crystal & space group & functional & hole–LO-phonon Fröhlich coupling α$_h$ \\
\hline
RbBaH$_3$ & Pm$\bar{3}$m & ML-DFT (r2SCAN) & 2.5 \\
Mg$_3$HgS$_4$ & P$\bar{4}$3m & ML-DFT (r2SCAN) & 2.4 \\
Dy$_2$O$_2$Se & P$\bar{3}$m1 & ML-DFT (r2SCAN) & 1.9 \\
Ag$_4$ThSe$_4$ & I$\bar{4}$2m & ML-r2SCAN+rVV10 and r2SCAN & 1.1 \\
Ac$_2$B$_2$Te$_3$Se$_3$ & Fm$\bar{3}$m & ML-DFT (r2SCAN) & 1.3 \\
CdGeNP & Cc & ML-DFT (r2SCAN) & 0.5 \\
zinc phosphorus trisulfide & R$\bar{3}$ & ML-r2SCAN+rVV10 and r2SCAN & 1.8 \\
Ba3CaSi8O8N8 & P1 & ML-DFT (r2SCAN) & 7 \\
Zn$_2$Si$_2$SbP$_3$ & C2 & ML-DFT (r2SCAN) & 0.14 \\
SrAgVO$_4$ & Pnma & ML-DFT (r2SCAN) & 5 \\
NaLaSe$_4$ & P4/nbm & ML-r2SCAN+rVV10 and r2SCAN & 1.2 \\
NaScSe2 & R-3m & ML-DFT (r2SCAN) & 1.5 \\
Y$_2$SeSF$_2$ & P4mm & ML-DFT (r2SCAN) & 2.2 \\
cesium tellurate & Pnma & ML-DFT (r2SCAN) & 18 \\
Ge$_2$MoO$_5$ & C2/c & ML-DFT (r2SCAN) & 3 \\
CdAl$_2$TeSe$_3$ & P1 & ML-r2SCAN+rVV10 and r2SCAN & 1.1 \\